Crystal & Symmetry & Case & Method & Remark & Formation energy with Fermi level at valence band top (charge -1) [eV] \\
\hline
Ba1 O8 P2 Sn1 & C2/m & Cl-on-O substitution, in the growth limit that most favours this defect & ML-r2SCAN with HSE06 band edges & further charges may be stable & 6.63 \\
Al1 O3 Si1 & P$\bar{3}$1m & H interstitial, in the growth limit that most favours this defect & ML-r2SCAN with HSE06 band edges & further charges may be stable & 6.83 \\
O12 Sc6 Te1 & R$\bar{3}$ & N-on-O substitution, in the growth limit that most favours this defect & ML-r2SCAN with HSE06 band edges & further charges may be stable & 6.17 \\
S1 Se1 Si1 & P2$_{1}$/c & H interstitial, in the growth limit that most favours this defect & ML-r2SCAN+rVV10 with HSE06 band edges & further charges may be stable & 3.92 \\
AgTa3O8 & Cmcm & Ta vacancy, in the growth that favours it most & ML-r2SCAN with HSE06 band edges & further charges may be stable & 7.35 \\
B2 Ca3 O6 & Pnnm & N-on-O substitution, in the growth limit that most favours this defect & ML-r2SCAN with HSE06 band edges & further charges may be stable & 5.10 \\
luzonite-type InGa$_{3}$As$_{4}$ & - & Mn-on-In substitution, in the growth limit that most favours this defect & ML-r2SCAN with HSE06 band edges & further charges may be stable & 1.06 \\
Ag1 Bi2 In1 S5 & Cmc2$_{1}$ & Ni-on-In substitution, in the growth limit that most favours this defect & ML-r2SCAN with HSE06 band edges & further charges may be stable & 1.26 \\
Al2 Ga1 Sb3 & Cc & Se-on-Sb substitution, in the growth limit that most favours this defect & ML-r2SCAN+rVV10 with HSE06 band edges & further charges may be stable & 2.93 \\
As1 Ba1 Na1 & P$\bar{6}$m2 & Ni-on-Na substitution, in the growth limit that most favours this defect & ML-r2SCAN+rVV10 with HSE06 band edges & further charges may be stable & 2.25 \\
Al1 P1 Se1 Zn1 & R3m & O-on-P substitution, in the growth limit that most favours this defect & ML-r2SCAN with HSE06 band edges & further charges may be stable & 4.92 \\
P2 S3 & C2/m & Te-on-P substitution, in the growth limit that most favours this defect & ML-r2SCAN+rVV10 with HSE06 band edges & further charges may be stable & 2.06 \\
Bi1 O4 P1 & P2$_{1}$/m & Pb-on-Bi substitution, in the growth limit that most favours this defect & ML-r2SCAN with HSE06 band edges & further charges may be stable & 2.62 \\
Hg1 S2 Zn1 & Pmn2$_{1}$ & H interstitial, in the growth limit that most favours this defect & ML-r2SCAN with HSE06 band edges & further charges may be stable & 3.35 \\
Al1 As2 Cs2 Li1 & P$\bar{4}$2m & Ba-on-Cs substitution, in the growth limit that most favours this defect & ML-r2SCAN with HSE06 band edges & further charges may be stable & 3.27 \\
Cu2Al2SeS3 & C2 & Mg on Al's site, in the growth that favours it most & ML-r2SCAN with HSE06 band edges & further charges may be stable & 1.47 \\
B1 O3 Y1 & P2$_{1}$/m & Si-on-B substitution, in the growth limit that most favours this defect & ML-r2SCAN with HSE06 band edges & further charges may be stable & 6.37 \\
S1 Se1 Sn1 & P3m1 & N-on-S substitution, in the growth limit that most favours this defect & ML-r2SCAN+rVV10 with HSE06 band edges & further charges may be stable & 4.13 \\
OAs & P-62m & As vacancy, in the growth that favours it most & ML-r2SCAN+rVV10 with HSE06 band edges & further charges may be stable & 2.84 \\
Ca4 Cu2 O14 Sr9 & C2/m & H interstitial, in the growth limit that most favours this defect & ML-r2SCAN with HSE06 band edges & further charges may be stable & 4.22 \\
O8 Si1 Zr3 & I$\bar{4}$2m & Nd-on-Zr substitution, in the growth limit that most favours this defect & ML-r2SCAN with HSE06 band edges & further charges may be stable & 2.98 \\
As2 Ba1 F12 & P1 & C-on-As substitution, in the growth limit that most favours this defect & ML-r2SCAN+rVV10 with HSE06 band edges & further charges may be stable & 5.78 \\
Fe4 Ge1 O14 Sc3 Y1 & R$\bar{3}$ & O interstitial, in the growth limit that most favours this defect & ML-r2SCAN with HSE06 band edges & further charges may be stable & 4.70 \\
Cs2 Nd1 Te4 Y1 & P2/m & vacant Y site, in the growth limit that most favours this defect & ML-r2SCAN with HSE06 band edges & further charges may be stable & 2.95 \\